Estimated by a model fitted to DFT

{"formula": "CdTe", "sg": "F-43m", "case": "interstitial He, q = 0, zinc-blende", "xc": "ML-predicted r2SCAN", "migration barrier [eV]": 0.56}
{"formula": "wurtzite GaN", "case": "vacancy of Ga next to interstitial Be", "xc": "ML-predicted HSE06", "reaction energy gain for v_Ga(0) + Be_i(+2) → v_Ga–Be_i(+2) [eV]": 2.1}
{"formula": "h-BN", "case": "complex of a Cu atom occupying a B site and a vacant N site", "xc": "surrogate HSE06", "charge-neutral pair binding energy [eV]": 6.51}
{"formula": "quartz-type GeO2", "case": "interstitial W atom carrying total charge +6", "xc": "ML-estimated HSE06", "migration barrier [eV]": 1.67}
{"formula": "α-quartz SiO2", "case": "I substituting O and migrating via a O vacancy in charge state +3", "xc": "ML-predicted r2SCAN", "migration enthalpy [eV]": 3.76}
{"formula": "CoSi2", "sg": "Fm-3m", "case": "Ni substituting Co and migrating via a Co vacancy, fluorite-type", "xc": "estimated r2SCAN", "migration barrier [eV]": 2.56}
{"formula": "BAs", "case": "La atom at an interstitial site in the +3 charge state, zinc-blende", "xc": "ML-predicted HSE06", "rate-limiting migration barrier [eV]": 2.18}
{"formula": "monoclinic HfO2", "sg": "P21/c", "case": "Te on O's site next to a vacancy of O", "xc": "ML-estimated HSE06", "pair binding energy for a Fermi level at mid-gap [eV]": 1.82}